Surrogate-model predictions

At the ML-estimated r²SCAN+rVV10 level, Ir₃Si (101) on top of Ca₂Ge (001) (remark: this method failed a lab check: work of separation) shows an interface separation energy of 2.7 J m-2.

At the ML-estimated r²SCAN+rVV10 level, ScS (100) on top of HfSi₂ (010) shows an interface separation energy of 3 J m-2.

At the ML-estimated r²SCAN+rVV10 level, P63/mmc Pt2B(0001) on P-3m1 Ti2O(0001) shows an interface separation energy of 6 J m-2.

At the ML-estimated r²SCAN+rVV10 level, NbIr₃ (100) on top of TlSbTe₂ (0001) (remark: this method failed a lab check: work of separation) shows an interface separation energy of 1.6 J m-2.

At the ML-estimated r²SCAN+rVV10 level, Im-3m Cs(100) on Fm-3m ThSe(100) shows an interface separation energy of 0.3 J m-2.

According to ML-estimated r²SCAN+rVV10, RuSi (100) on top of ScPtSb (110) has an interface separation energy of 2.6 J m-2.

At the ML-estimated r²SCAN+rVV10 level, Li (110) on top of Cs (100) shows an interface separation energy of 0.3 J m-2.

At the ML-estimated r²SCAN+rVV10 level, MnSb (10-10) on top of rhombohedral Al₂O₃ (0001) (remark: this method failed a lab check: work of separation) shows an interface separation energy of 0.5 J m-2.

At the ML-estimated r²SCAN+rVV10 level, CdSnP₂ (101) on top of MnO (100) shows an interface separation energy of 0.8 J m-2.

At the ML-estimated r²SCAN+rVV10 level, Fm-3m Pb(110) on Fd-3m ZnFe2O4(110) (remark: this method failed a lab check: work of separation) shows an interface separation energy of 1.2 J m-2.

At the ML-estimated r²SCAN+rVV10 level, CoAl (110) on top of Ta₂Ni (211) shows an interface separation energy of 4.5 J m-2.

At the ML-estimated r²SCAN+rVV10 level, Pm-3m PrMg(110) on P4mm BaTiO3(100) (remark: this method failed a lab check: work of separation) shows an interface separation energy of 2.4 J m-2.

According to ML-estimated r²SCAN+rVV10, ScPt (110) on top of IrSb₃ (110) (remark: this method failed a lab check: work of separation) has an interface separation energy of 2.1 J m-2.

At the ML-estimated r²SCAN+rVV10 level, YPt₂ (110) on top of Bi₂S₃ (100) (remark: this method failed a lab check: work of separation) shows an interface separation energy of 1.5 J m-2.

According to ML-estimated r²SCAN+rVV10, Mn₅Ge₃ (10-10) on top of Au (111) has an interface separation energy of 2.4 J m-2.

At the ML-estimated r²SCAN+rVV10 level, MgO₂H₂ (0001) on top of CaCd₂P₂ (0001) shows an interface separation energy of 0.4 J m-2.

At the ML-estimated r²SCAN+rVV10 level, Fm-3m LaN(100) on Fm-3m Rb2S(110) shows an interface separation energy of 0.4 J m-2.

At the ML-estimated r²SCAN+rVV10 level, Ta₅N₆ (0001) on top of PdGe (101) shows an interface separation energy of 2.8 J m-2.

According to ML-estimated r²SCAN+rVV10, Hf(0001) on WSi-ended W5Si3(110) (W5Si3 structure) (remark: this method has passed no lab check, and failed one on pairs that react) has a work of interfacial separation per unit area of 4.4 J m-2.

At the ML-estimated r²SCAN+rVV10 level, Pd₃Sn (100) on top of HfPdSn (100) (remark: this method failed a lab check: work of separation) shows an interface separation energy of 3.6 J m-2.

At the ML-estimated r²SCAN+rVV10 level, LiPd (10-11) on top of RuGa₂ (010) (remark: this method failed a lab check: work of separation) shows an interface separation energy of 2.6 J m-2.

According to ML-estimated r²SCAN+rVV10, Pm-3m MgPd(100) on P63mc CdS(11-20) (remark: this method failed a lab check: work of separation) has an interface separation energy of 1.4 J m-2.

At the ML-estimated r²SCAN+rVV10 level, Pm-3m LuPd(111) on P63/mmc AuSn(10-11) shows an interface separation energy of 2.8 J m-2.

According to ML-estimated r²SCAN+rVV10, I4/mcm Ta2B(101) on Pm-3m VIr3(100) has an interface separation energy of 5.5 J m-2.

According to ML-estimated r²SCAN+rVV10, SrF₂ (110) on top of cubic SrZrO₃ (110) has an interface separation energy of 1 J m-2.

At the ML-estimated r²SCAN+rVV10 level, Pt₂Ge₃ (201) on top of Ti₃Se₄ (10-10) shows an interface separation energy of 1.7 J m-2.

At the ML-estimated r²SCAN+rVV10 level, Rh (111) on top of BaPd (010) shows an interface separation energy of 2 J m-2.

According to ML-estimated r²SCAN+rVV10, Ru (10-10) on top of CdAs₂ (100) (remark: this method failed a lab check: work of separation) has an interface separation energy of 2.5 J m-2.

According to ML-estimated r²SCAN+rVV10, TaRu (110) on top of Pd₇Se₄ (010) has an interface separation energy of 3.5 J m-2.

At the ML-estimated r²SCAN+rVV10 level, P4/mbm Mo3B2(201) on Pm-3m Ni3Si(110) shows an interface separation energy of 5.1 J m-2.

At the ML-estimated r²SCAN+rVV10 level, Na (110) deposited on Nb-terminated Nb₂AlC (0001) (remark: this method has passed no lab check, and failed one on pairs that react) shows a work of interfacial separation per unit area of 1.5 J m-2.

According to ML-estimated r²SCAN+rVV10, MoN (10-11) on top of Ta₃S₂ (010) has an interface separation energy of 1.6 J m-2.